crystal & theory & remark & result \\
\hline
β-Al$_{0.75}$In$_{0.25}$GaO$_{3}$/β-Al$_{0.5}$Ga$_{1.5}$O$_{3}$ interface, (010) orientation, at the in-plane lattice constant of β-Al$_{0.25}$Ga$_{1.75}$O$_{3}$ & an ML model of a dielectric-dependent hybrid with spin–orbit coupling & this method failed a lab check & valence-band edge of β-Al$_{0.75}$In$_{0.25}$GaO$_{3}$ above that of β-Al$_{0.5}$Ga$_{1.5}$O$_{3}$ 0.0 eV \\
NaTaO$_{3}$/KTa$_{0.25}$Nb$_{0.75}$O$_{3}$ interface, (001) orientation, at the in-plane lattice constant of SrTiO$_{3}$ & an ML model of a dielectric-dependent hybrid with spin–orbit coupling & this method failed a lab check & valence-band edge of NaTaO$_{3}$ above that of KTa$_{0.25}$Nb$_{0.75}$O$_{3}$ -0.3 eV \\